# Predictions of a model fitted to DFT for known or invented materials (not first-principles results)

We ran ML-r2SCAN on Al4In2Mg3S12 (space group Pnma, #62) and found that its ε_∞ (r2SCAN) is 4.8.
We ran ML-r2SCAN and r2SCAN+rVV10 on MgSb2 (space group C2/c, #15) and found that its high-frequency dielectric constant is 13.
When BaCH4 (space group Pnma, #62) is calculated with ML-HSE06, the high-frequency dielectric constant is 3.5.
When Co3O12Se2Sr2V (space group I4cm, #108) is calculated with ML-HSE06, the high-frequency dielectric constant is 3.6.
When O6Sc2VZr (space group R3, #146) is calculated with ML-r2SCAN+U and HSE06, the high-frequency dielectric constant is 4.6.
We ran ML-r2SCAN on Br5Ge2Li (space group C2/m, #12) and found that its ε_∞ (r2SCAN) is 5.1.
When CaZn2(AsO4)2 (space group P21/c) is calculated with ML-HSE06, the high-frequency dielectric constant is 2.8.
We ran ML-HSE06 on AlFO (space group Pmmn, #59) and found that its high-frequency dielectric constant is 2.4.
We ran ML-r2SCAN on Ba4Zn4Ge19 (space group R3c) and found that its ε_∞ (r2SCAN) is 21.
When CsLiCd2Te3 (space group R3m) is calculated with ML-HSE06, the high-frequency dielectric constant is 5.7.
When Ga9In3K4S20 (space group Pbcm, #57) is calculated with ML-HSE06, the high-frequency dielectric constant is 4.6.
When CoHf2O5 (space group Cc) is calculated with ML-HSE06, the high-frequency dielectric constant is 4.1.
We ran ML-HSE06 on Bi2K4Zn (space group R-3m, #166) and found that its high-frequency dielectric constant is 5.5.
We ran ML-r2SCAN on Al2Te3 (space group Pbcn, #60) and found that its ε_∞ (r2SCAN) is 6.8.
When O19Ta7Y (space group P-6c2, #188) is calculated with ML-r2SCANh, the high-frequency dielectric constant is 4.7.
We ran ML-HSE06 on Na3P4 (space group R-3c, #167) and found that its high-frequency dielectric constant is 5.8.
When Ba2F36P6Sr (space group P-1, #2) is calculated with ML-r2SCAN, the high-frequency dielectric constant is 1.9.
We ran ML-HSE06 on BiBr2ClO15Sb2 (space group Cc, #9) and found that its high-frequency dielectric constant is 3.4.
We ran ML-r2SCAN on Cs3YZnF8 (space group I4mm) and found that its high-frequency dielectric constant is 2.2.
When BaCO3 (space group Pnma) is calculated with ML-r2SCAN, the high-frequency dielectric constant is 2.7.
When LaO7Si2Ti (space group C2, #5) is calculated with ML-HSE06, the high-frequency dielectric constant is 3.3.
When Na3O4Sb (space group Pc, #7) is calculated with ML-r2SCAN, the ε_∞ (r2SCAN) is 2.8.
We ran ML-r2SCAN+U and r2SCAN+U+rVV10 on PbVO(P2O7) (space group P21) and found that its high-frequency dielectric constant is 3.7.
When Cs3NO3 (space group P21/c, #14) is calculated with ML-r2SCAN+U, the high-frequency dielectric constant is 3.3.
When O6Ra4Zr (space group R-3c, #167) is calculated with ML-HSE06, the high-frequency dielectric constant is 4.0.
When In4C3 (space group R-3m) is calculated with ML-HSE06, the high-frequency dielectric constant is 11.
We ran ML-HSE06 on O7Ru2Tb2 pyrochlore and found that its high-frequency dielectric constant is 5.8.
We ran ML-r2SCAN on Rb2SnO2 (space group P212121) and found that its high-frequency dielectric constant is 3.5.
We ran ML-HSE06 on BaCu2Hf2O7 (space group Pnma) and found that its high-frequency dielectric constant is 4.5.
We ran ML-r2SCAN on Ag2As5BLi10 (space group P21, #4) and found that its ε_∞ (r2SCAN) is 9.
We ran ML-HSE06 on MgW6O12 (space group Cc) and found that its high-frequency dielectric constant is 6.1.
We ran ML-r2SCAN+U and HSE06 on MnFeGeO4 (space group Pnma) and found that its high-frequency dielectric constant is 3.7.